Machine-learning estimates, not calculations

{"formula": "monoclinic hafnium oxide", "case": "C atom occupying a Hf lattice site paired with a Si atom occupying a Hf lattice site", "xc": "ML-predicted HSE06", "remark": "shallow levels aren't counted", "donor level (0/+1) above Ev [eV]": 0.96}
{"formula": "β-Ga2O3", "sg": "C2/m", "case": "Si on O's site next to Y on Ga's site", "xc": "ML-estimated HSE06", "remark": "shallow levels aren't counted", "transition level (+2/+4) above Ev [eV]": 2.13}
{"formula": "indium phosphide", "case": "Re atom occupying an In lattice site paired with a S atom occupying a P lattice site", "xc": "surrogate HSE06", "remark": "shallow levels aren't counted", "double donor level (+1/+2) above Ev [eV]": 0.5}
{"formula": "3C-SiC", "sg": "F-43m", "case": "S on C's site next to Sr on Si's site", "xc": "estimated HSE06", "remark": "shallow levels aren't counted", "double donor level (+1/+2) above Ev [eV]": 0.25}